Estimated by a model fitted to DFT

formula	functional	remark	result
Na₂O (111) with an Al (100) overlayer	estimated r²SCAN+rVV10	this method failed a lab check: work of separation	separation work 0.41 J m⁻²
Ti₈C₅ (011̄2) with a Fe₃O₄ (100) overlayer	estimated r²SCAN+rVV10	-	separation work 3.67 J m⁻²
Pb(001) on TaC(110) (rock salt structure)	estimated r²SCAN+rVV10	this method has passed no lab check, and failed one on pairs that react	ideal work of separation (W_sep) 2.09 J m⁻²
CdTe (110) with a Sc₂Si₂O₇ (010) overlayer	estimated r²SCAN+rVV10	-	separation work 0.56 J m⁻²
PtSn₂ (111) with a NiAl (110) overlayer	estimated r²SCAN+rVV10	-	separation work 1.68 J m⁻²
TiO₂ (100) [P4₂/mnm] with a TiSe (101̄0) overlayer	estimated r²SCAN+rVV10	this method failed a lab check: work of separation	separation work 0.88 J m⁻²
CsCuO (100) with a Ba₃SiO₅ (001) overlayer	estimated r²SCAN+rVV10	-	separation work 0.64 J m⁻²
Pd(001) on YSi(111) (CrB structure)	estimated r²SCAN+rVV10	this method has passed no lab check, and failed one on pairs that react	ideal work of separation (W_sep) 3.93 J m⁻²
Cu₂ZnSiTe₄ (110) with a Ti₃AlN (110) overlayer	estimated r²SCAN+rVV10	this method failed a lab check: work of separation	separation work 2.91 J m⁻²
ZnSnP₂ (100) with a LaOCl (001) overlayer	estimated r²SCAN+rVV10	-	separation work 0.35 J m⁻²
Au (001)/TiC (001) interface	estimated r²SCAN+rVV10	this method has passed no lab check, and failed one on pairs that react	ideal work of separation (W_sep) 1.86 J m⁻²
I4/mcm W2B(211) on I4/mcm Mo5Si3(110)	estimated r²SCAN+rVV10	-	separation work 4.88 J m⁻²
Li₂S (110) with a TaIrTe₄ (001) overlayer	estimated r²SCAN+rVV10	this method failed a lab check: work of separation	separation work 0.3 J m⁻²
Rb₂PtS₂ (011) with a SrMg₂Sb₂ (0001) overlayer	estimated r²SCAN+rVV10	-	separation work 0.43 J m⁻²
cubic SrZrO₃ (100) with a FeP₂ (101) overlayer	estimated r²SCAN+rVV10	-	separation work 1.8 J m⁻²
ScAl₃ (111) with a Ti₂GaN (0001) overlayer	estimated r²SCAN+rVV10	-	separation work 4.41 J m⁻²